At the ML-HSE06 hybrid DFT level, HfGeO4 (I4_1md, #109) shows a high-frequency dielectric constant of 4.1. According to ML-r2SCAN meta-GGA, La4Ge3 (I-43d, #220) has an electron-phonon resistivity at 300 K of 167 micro-ohm cm.